Machine-learning estimates, not calculations

We ran estimated r2SCAN+rVV10 on rhombohedral CaPdF6(11-20) with a rhombohedral LiCoO2(0001) overlayer and found that its interface separation energy is 1.95 J m⁻².
When TiSe(10$\bar{1}$0)/Ag$_{2}$ZnSnS$_{4}$(001) is calculated with estimated r2SCAN+rVV10 (remark: this method failed a lab check: work of separation), the interface separation energy is 0.39 J m⁻².
When Fd-3m LaRu2(111) on I4/mmm Ba2ZnN2(110) is calculated with estimated r2SCAN+rVV10 (remark: this method failed a lab check: work of separation), the interface separation energy is 1.57 J m⁻².
When As$_{2}$Te$_{3}$(001)/InSe(0001) (P$\bar{6}$m2) is calculated with estimated r2SCAN+rVV10, the interface separation energy is 0.24 J m⁻².
We ran estimated r2SCAN+rVV10 on P6/mmm FeSn(20-21) on Fm-3m Ir(110) and found that its interface separation energy is 3.83 J m⁻².
We ran estimated r2SCAN+rVV10 on RhF$_{3}$(01$\bar{1}$2)/Na$_{2}$Se(111) and found that its interface separation energy is 1.09 J m⁻².
We ran estimated r2SCAN+rVV10 on CuGaTe$_{2}$(110)/ZnTe(110) and found that its interface separation energy is 0.92 J m⁻².
We ran estimated r2SCAN+rVV10 on YB$_{12}$(110)/Te(10$\bar{1}$0) (remark: this method failed a lab check: work of separation) and found that its interface separation energy is 1.48 J m⁻².
When La(001) on ZrN(110) (rock salt structure) is calculated with estimated r2SCAN+rVV10 (remark: this method has passed no lab check, and failed one on pairs that react), the work of interfacial separation per unit area is 2.85 J m⁻².
We ran estimated r2SCAN+rVV10 on HfW$_{2}$(110)/Ti$_{4}$O$_{5}$(101) and found that its interface separation energy is 4.23 J m⁻².
We ran estimated r2SCAN+rVV10 on ThP(100)/SrH$_{2}$(011) (remark: this method failed a lab check: work of separation) and found that its interface separation energy is 1.01 J m⁻².
When SmRh(111)/BiI$_{3}$(0001) is calculated with estimated r2SCAN+rVV10 (remark: this method failed a lab check: work of separation), the interface separation energy is 1.42 J m⁻².
When Au(111) on Ta2Si(101) (CuAl2 structure) is calculated with estimated r2SCAN+rVV10 (remark: this method has passed no lab check, and failed one on pairs that react), the work of interfacial separation per unit area is 2.99 J m⁻².
We ran estimated r2SCAN+rVV10 on Fm-3m Ca(100) on P63mc AlN(10-10) (remark: this method failed a lab check: work of separation) and found that its interface separation energy is 1.68 J m⁻².
When Ta(111)/TiAl(110) is calculated with estimated r2SCAN+rVV10, the interface separation energy is 3.64 J m⁻².
When SrMg(100)/BeO(10$\bar{1}$0) is calculated with estimated r2SCAN+rVV10 (remark: this method failed a lab check: work of separation), the interface separation energy is 0.96 J m⁻².
We ran estimated r2SCAN+rVV10 on MgAu(111)/Co$_{2}$MnSi(110) and found that its interface separation energy is 2.45 J m⁻².
We ran estimated r2SCAN+rVV10 on LaSn$_{3}$(100)/trigonal SiO$_{2}$(01$\bar{1}$1) (remark: this method failed a lab check: work of separation) and found that its interface separation energy is 1.56 J m⁻².
We ran estimated r2SCAN+rVV10 on CoSn(10$\bar{1}$0)/rock-salt NbN(100) and found that its interface separation energy is 2.14 J m⁻².
When SrSn(010)/SnWO$_{4}$(010) is calculated with estimated r2SCAN+rVV10 (remark: this method failed a lab check: work of separation), the interface separation energy is 1.31 J m⁻².
When Pnma Sr3SiO(001) on Fm-3m Tl2PtCl6(110) is calculated with estimated r2SCAN+rVV10, the interface separation energy is 1.81 J m⁻².
When Cu(100)/ScAl$_{3}$(110) is calculated with estimated r2SCAN+rVV10, the interface separation energy is 2.82 J m⁻².
When PbO(100)/SrMg$_{2}$N$_{2}$(10$\bar{1}$1) is calculated with estimated r2SCAN+rVV10, the interface separation energy is 0.45 J m⁻².
When monoclinic MoO$_{2}$(10$\bar{1}$)/NaHF$_{2}$(11$\bar{2}$0) is calculated with estimated r2SCAN+rVV10 (remark: this method failed a lab check: work of separation), the interface separation energy is 0.72 J m⁻².